According to ML-r²SCAN+rVV10, SrCuAgSb2 (I-4m2) has a plasma frequency of 3.4 eV.
At the ML-DFT-r2SCAN level, Ni14ZnAl (Amm2) shows a plasma frequency of 4.7 eV.
According to ML-r²SCAN+rVV10, PdCrSe4 (P2/m) has a plasma frequency of 2.9 eV.
At the ML-DFT-r2SCAN level, Ti11Sb5MoPt2 (P-1) shows a plasma frequency of 1.8 eV.
At the ML-DFT-r2SCAN level, Hf2Cr2GeB4 (F-43m) shows a plasma frequency of 1.8 eV.
According to ML-DFT-r2SCAN, Sc2Ag3Ga2 (Cmmm) has a plasma frequency of 4.1 eV.
According to ML-DFT-r2SCAN, Y3AgSn (C2/m) has a plasma frequency of 2.0 eV.
At the ML-DFT-r2SCAN level, Ag5Co2Hf2 (P-1) shows a plasma frequency of 3.0 eV.
At the ML-DFT-r2SCAN level, YCu5 (P6/mmm) shows a plasma frequency of 5.9 eV.
At the ML-DFT-r2SCAN level, BaNiPt4 (Immm) shows a plasma frequency of 3.6 eV.
At the ML-DFT-r2SCAN level, Mg3IrCu2 (Cmmm) shows a plasma frequency of 5.7 eV.
At the ML-DFT-r2SCAN level, Y4NiZn3 (Pmmm) shows a plasma frequency of 3.9 eV.